Task: estimate the ML-DFT (r2SCAN) result for O6 Pd1 Pr1 Sb1 (P-31c).
Answer: electron effective mass 3.8 electron masses

Task: estimate the ML-r2SCAN+rVV10 result for C8H12IGe3O3Se (P21).
Answer: electron effective mass 4.7 electron masses